Output of a DFT surrogate for possibly hypothetical materials

Crystal	Symmetry	Method	Result
cubic Ru₄SnSi₁₂	Im3̄	ML-r²SCAN+rVV10	interband part of Im ε(ω) at a photon energy of 0.5 eV 61
orthorhombic Sr₂CaZn₆Ga₃Ge₃	Imm2	ML-r²SCAN	interband part of Im ε(ω) at a photon energy of 3 eV 19.9
Fe6Sn2MoPb3O18	P21/c	ML-r²SCAN+U	phonon free energy Fph(200 K) 45.9 meV atom⁻¹
tetragonal cesium neptunate (Cs₂NpO₄)	I4/mmm	ML-r²SCAN	ab-plane effective electron mass 1.72 m₀
monoclinic BaMoF₆	C2/m	ML-r²SCAN+U	CB1–CB2 separation within the CBM spin channel 2.21 eV
monoclinic Na₂Hf₃Cl₈	C2/m	ML-r²SCAN+U	C13 14 GPa
rhombohedral Cr₃In₂Se₂	R3̄m	ML-r²SCAN	lowest plasmon energy 15.9 eV
monoclinic MgSi	P2₁/m	ML-r²SCAN	average imaginary part of the interband relative permittivity (800–2500 nm) 13.2